Surrogate-model predictions for known or invented materials (not simulated directly).

When a Li(i) center in ordered CuInSe0.5S1.5 in C2 is calculated with an ML model of the study of a defect (r2SCAN, against HSE06's band edges) (remark: further charges may be stable), the defect formation energy E_f (E_F at midgap, most favorable chemical potentials) is 0.78 eV.